tetragonal Cs₂WSH₅ [I4mm]; ML-r2SCAN+U+rVV10 shifted to the HSE06 gap; direct absorption onset at α = 1 μm⁻¹ 2.4 eV
tetragonal Sr₃YZn₄ [P4/mmm]; ML-r2SCAN meta-GGA; reflectivity at 650 nm 55 %
trigonal NaV₃O₈ [P3̄m1]; ML-r2SCAN + SOC; spin-orbit-induced spin splitting in the valence band 0.0 meV
tetragonal TaCo₇CuPt [P4/mmm]; ML-r2SCAN meta-GGA; mass density 12 g/cm^3
trigonal Ba₂CaO₃ [P3̄m1], at 300 K; ML-r2SCAN meta-GGA; constant-volume heat capacity 2.0 MJ/(m³ K)
orthorhombic LaRhPdZn₂ [P222]; ML-r2SCAN meta-GGA; transverse acoustic velocity 1.7 km s⁻¹
orthorhombic NaSbSeCl₂ [Cmcm]; ML-r2SCAN+rVV10; predicted min. direct gap 2.1 eV
SrAu6Ga5 [Cmmm]; ML-r2SCAN meta-GGA; ρ·λ 16 ×10⁻¹⁶ Ω m²